Estimated by a model fitted to DFT

* orthorhombic niobium monoboride (001)/trigonal selenium(10-10): ML-predicted r2SCAN+rVV10 (remark: this method failed a lab check: work of separation) work of separation 2.96 J/m²
* cubic vanadium nitride (100)/cubic Cu3Au(110): ML-predicted r2SCAN+rVV10 work of separation 1.95 J/m²
* P63/mmc CuS(0001) on P63/mcm Zr5Al3C(10-11): ML-predicted r2SCAN+rVV10 work of separation 3.65 J/m²
* hexagonal magnesium(0001)/cubic K3OI(110): ML-predicted r2SCAN+rVV10 (remark: this method failed a lab check: work of separation) work of separation 0.21 J/m²
* Cmcm Pd3Te2(110) on Pm-3m HfRu(111): ML-predicted r2SCAN+rVV10 work of separation 3.54 J/m²
* orthorhombic YGe3(010)/tetragonal barium titanate (100): ML-predicted r2SCAN+rVV10 (remark: this method failed a lab check: work of separation) work of separation 3.3 J/m²
* CuPd(110) coating on lead tungstate (001): ML-predicted r2SCAN+rVV10 (remark: this method failed a lab check: a work of adhesion's change between two substrates) work of separation 0.9 J/m²
* gold(111) coating on baddeleyite-structured zirconia(111): ML-predicted r2SCAN+rVV10 (remark: this method failed a lab check: a work of adhesion's change between two substrates) work of separation 0.68 J/m²
* hexagonal magnesium(0001)/rhombohedral La4Ti3O12(01-12): ML-predicted r2SCAN+rVV10 (remark: this method failed a lab check: work of separation) work of separation 1.12 J/m²
* rhombohedral RbHoO2(10-14)/monoclinic yttrium tantalate (010): ML-predicted r2SCAN+rVV10 work of separation 0.97 J/m²
* trigonal silicon ditelluride (0001)/cubic rubidium chloride (110): ML-predicted r2SCAN+rVV10 (remark: this method failed a lab check: work of separation) work of separation 0.21 J/m²
* Pnma Ni2Si(101) on P312 SrGeTeO6(11-22): ML-predicted r2SCAN+rVV10 (remark: this method failed a lab check: work of separation) work of separation 1.89 J/m²
* yttrium(0001) coating on Ti-terminated Ti2AlN(0001): ML-predicted r2SCAN+rVV10 (remark: this method has passed no lab check, and failed one on pairs that react) work of separation 3.31 J/m²
* C2/m Pt3Si(10-1) on F-43m AlAs(110): ML-predicted r2SCAN+rVV10 (remark: this method failed a lab check: work of separation) work of separation 2.05 J/m²
* orthorhombic zirconium monosilicide (010)/rhombohedral LaCuO3(01-12): ML-predicted r2SCAN+rVV10 work of separation 5.28 J/m²
* Pt(111) on ZnF2(110) (rutile structure): ML-predicted r2SCAN+rVV10 (remark: this method failed a lab check: a work of adhesion's change between two substrates) work of separation 0.64 J/m²
* cubic sodium(110)/cubic trivanadium silicide (100): ML-predicted r2SCAN+rVV10 work of separation 1.41 J/m²
* I-42d CuAlSe2(110) on Fd-3m La2Zr2O7(110): ML-predicted r2SCAN+rVV10 work of separation 0.91 J/m²
* hexagonal tungsten mononitride (10-10)/orthorhombic BaAg2(011): ML-predicted r2SCAN+rVV10 work of separation 1.38 J/m²
* hexagonal manganese arsenide (10-10)/tetragonal iridium oxide (101): ML-predicted r2SCAN+rVV10 work of separation 2.01 J/m²
* hexagonal magnesium(10-10)/cubic ScNi2(110): ML-predicted r2SCAN+rVV10 work of separation 2.69 J/m²
* hexagonal SrAg5(0001)/orthorhombic neodymium gallate (110): ML-predicted r2SCAN+rVV10 (remark: this method failed a lab check: work of separation) work of separation 1.18 J/m²
* P42/mnm RuO2(110) on Fm-3m Co(110): ML-predicted r2SCAN+rVV10 work of separation 2.51 J/m²
* rhombohedral iridium trifluoride (0001)/trigonal tin diselenide (0001): ML-predicted r2SCAN+rVV10 work of separation 1.16 J/m²
* I-42d MgSiAs2(110) on I4/mcm AgAuF4(110): ML-predicted r2SCAN+rVV10 work of separation 1.18 J/m²
* orthorhombic hafnium disilicide (010)/orthorhombic titanium digermanide (111): ML-predicted r2SCAN+rVV10 work of separation 2.69 J/m²
* Fm-3m NbC(100) on P63/mmc Mo2GaC(0001): ML-predicted r2SCAN+rVV10 work of separation 4.01 J/m²
* tungsten(110) (Im-3m)/cubic scandium antimonide (100): ML-predicted r2SCAN+rVV10 work of separation 2.67 J/m²
* hexagonal silicon nitride (10-10)/rhombohedral Bi2GeTe4(0001): ML-predicted r2SCAN+rVV10 work of separation 0.68 J/m²
* scandium(0001) coating on sodium chloride (110): ML-predicted r2SCAN+rVV10 (remark: this method failed a lab check: a work of adhesion's change between two substrates) work of separation 0.88 J/m²
* trigonal Co2AlSi2(0001)/cubic rubidium selenide (111): ML-predicted r2SCAN+rVV10 (remark: this method failed a lab check: work of separation) work of separation 0.44 J/m²
* orthorhombic YGe3(010)/cubic yttrium antimonide (100): ML-predicted r2SCAN+rVV10 work of separation 1.4 J/m²